Approximate values from a learned model for known or invented materials (not first-principles results):

crystal & symmetry & method & result \\
\hline
Ca3Mg5Mn2Ag5 & Pnma, No. 62 & ML-r2SCAN meta-GGA & plasma frequency 3.1 eV \\
LiErSn & P63mc & ML-r2SCAN meta-GGA & plasma frequency 1.9 eV \\
Sc3Mn3B8Rh2 & Pm & ML-r2SCAN meta-GGA & plasma frequency 1.8 eV \\
Y3Rh2Ag2 & Cmmm, No. 65 & ML-r2SCAN meta-GGA & plasma frequency 4.0 eV \\
VCoRh4Ga2 & P4/mmm, No. 123 & ML-r2SCAN meta-GGA & plasma frequency 2.4 eV \\
LaSc3Ag4 & P4/mmm & ML-r2SCAN meta-GGA & plasma frequency 4.4 eV \\
La8RhPd2 & C2/m, No. 12 & ML-r2SCAN meta-GGA & plasma frequency 2.3 eV \\
Ru5Rh & Cm, No. 8 & ML-r2SCAN meta-GGA & plasma frequency 7.3 eV \\
V3GaCu2B6Ru6 & I-42m, No. 121 & ML-r2SCAN meta-GGA & plasma frequency 2.6 eV \\
RhCu5 & Cmmm, No. 65 & ML-r2SCAN meta-GGA & plasma frequency 5.2 eV \\
Zr3VPt12 & P4/mmm, No. 123 & ML-r2SCAN meta-GGA & plasma frequency 2.5 eV \\
ordered Cs0.8K1.2SrTe & I4/mmm, No. 139 & ML-r2SCAN meta-GGA & plasma frequency 1.6 eV \\
Th2CoP2 & P63/mmc, No. 194 & ML-r2SCAN meta-GGA & plasma frequency 2.3 eV \\
Zr10SiBN8 & P63mc & ML-r²SCAN, from the Fermi surface & average plasma frequency 3.2 eV \\
La21Ga2Sn6Bi6P8 & P-3m1, No. 164 & ML-r²SCAN+rVV10 & plasma frequency 1.5 eV \\
Sr6Be3AlAu6 & Cmcm, No. 63 & ML-r2SCAN meta-GGA & plasma frequency 2.7 eV \\